| Crystal | Symmetry | Case | Theory | Result |
|---|---|---|---|---|
| hexagonal Sr₂LaGa₃Si₃ | P6̄2m | (112̄1) facet | ML-DFT-r2SCAN | adsorption energy of CO by r2SCAN -0.88 eV |
| orthorhombic Th₂CoGa₃ | Fmmm | (012) facet | ML-RPBE | adsorption energy of N by RPBE -1.46 eV |